Wherever a method is named below, the value is a machine-learned estimate of what it would give, not a calculation or measurement. Some random noise has been added.

In the ML-predicted r2SCAN description of F at an interstitial site at the interface of HfMo2 on Si(110) (remark: an idealized interface), the dopant segregation energy (positive if the dopant prefers the semiconductor interior to every interface site) is -1.53 eV.
Question: For CoSi2 on Ge(001) with a single Ga atom replacing Ge at the interface (remark: an idealized interface), what is the interfacial dopant segregation energy in ML-predicted r2SCAN? Answer: about -0.6 eV.
For the association energy (energy released on pairing, with all species neutral) of the first-neighbour pair formed by substitutional Co on the Ge site and C occupying one Ge site in SiGe (F-43m), ML-predicted HSE06 yields -0.08 eV.
The value we adopt for the ML-predicted HSE06 interstitial trapping energy of the Ti interstitial held at a cluster of two Sn substituted next to a vacancy in Ge (Fd-3m) (remark: all defects neutral) is 2.75 eV.
In the case of a single Sc interstitial immediately neighbouring B at an interstitial site in BN (P63/mmc), the defect binding energy (pair and separate parts all uncharged, positive means bound) from ML-predicted HSE06 is 3.8 eV.
Based on ML-predicted HSE06, the pair stabilization energy (energy saved by combining two neutral defects into a neutral complex) for a single Zn interstitial in the first coordination shell of interstitial Al in CeO2 is estimated at 0.68 eV.
The short answer is that the ML-predicted HSE06 pair binding energy (energy of the isolated neutral defects minus that of the neutral pair) for the P_Si substitutional defect and substitutional P on the Si site on neighbouring sites in SiGe, ordered as zinc blende (the real alloy is random) is 0.90 eV.
